Machine-learning estimates, not calculations

P63/mmc Ti(10-11) on Pm-3m ZrRh3(110) by ML-estimated r2SCAN+rVV10 → interface separation energy 5.7 J/m2
CuAl(10-1) [C2/m] deposited on CrB(111) [Cmcm] by ML-estimated r2SCAN+rVV10 → interface separation energy 3.02 J/m2
Pbcn AlTaO4(001) on I41/a SrZnF4(101) by ML-estimated r2SCAN+rVV10 → interface separation energy 1.21 J/m2
YbHg(110) [Pm-3m] deposited on RuSb2(010) [Pnnm] by ML-estimated r2SCAN+rVV10 (remark: this method failed a lab check: work of separation) → interface separation energy 1.73 J/m2
LaS(100) [Fm-3m] deposited on Ba5Nb4O15(0001) [P-3m1] by ML-estimated r2SCAN+rVV10 (remark: this method failed a lab check: work of separation) → interface separation energy 1.01 J/m2
Ta2C(01-11) [P-3m1] deposited on OsSb2(010) [Pnnm] by ML-estimated r2SCAN+rVV10 (remark: this method failed a lab check: work of separation) → interface separation energy 2.15 J/m2
BaBr2(001) [Pnma] deposited on CdSe(111)A [F-43m] by ML-estimated r2SCAN+rVV10 → interface separation energy 0.4 J/m2
HoTe(100) [Fm-3m] deposited on ZrB2(10-11) [P6/mmm] by ML-estimated r2SCAN+rVV10 → interface separation energy 1.65 J/m2
YScO3(110) [Pnma] deposited on La4Ti3O12(01-12) [R-3] by ML-estimated r2SCAN+rVV10 → interface separation energy 2.3 J/m2
Rb2S(111) [Fm-3m] deposited on NdGaO3(110) [Pnma] by ML-estimated r2SCAN+rVV10 → interface separation energy 0.91 J/m2
LiO(11-20) [P63/mmc] deposited on RbCaF3(110) [Pm-3m] by ML-estimated r2SCAN+rVV10 → interface separation energy 1.07 J/m2
NbTe2(20-1) [C2/m] deposited on FeP2(010) [Pnnm] by ML-estimated r2SCAN+rVV10 (remark: this method failed a lab check: work of separation) → interface separation energy 0.54 J/m2